Machine-learning estimates, not calculations

{"compound": "Ca3BiN(110)/ScAlO3(100)", "method": "ML-predicted r2SCAN+rVV10", "work of separation [J m⁻²]": 1.3}
{"compound": "Al(111)/TiSe2(0001)", "method": "ML-predicted r2SCAN+rVV10", "work of separation [J m⁻²]": 0.78}
{"compound": "Fm-3m NbN(100) on P42/mmc PtS(100)", "method": "ML-predicted r2SCAN+rVV10", "remark": "this method failed a lab check: work of separation", "work of separation [J m⁻²]": 1.79}
{"compound": "LuPd(110)/ThO2(111)", "method": "ML-predicted r2SCAN+rVV10", "remark": "this method failed a lab check: work of separation", "work of separation [J m⁻²]": 1.48}
{"compound": "Nb3Te(100)/TiAl3(001)", "method": "ML-predicted r2SCAN+rVV10", "work of separation [J m⁻²]": 3.38}
{"compound": "Fm-3m Au(111) on R-3m RbLaO2(0001)", "method": "ML-predicted r2SCAN+rVV10", "remark": "this method failed a lab check: work of separation", "work of separation [J m⁻²]": 0.52}
{"compound": "Pnma ZrGe(001) on Pnma Ru2Si(001)", "method": "ML-predicted r2SCAN+rVV10", "work of separation [J m⁻²]": 3.24}
{"compound": "Pd3Sn(100)/tetragonal PbTiO3(100)", "method": "ML-predicted r2SCAN+rVV10", "remark": "this method failed a lab check: work of separation", "work of separation [J m⁻²]": 1.78}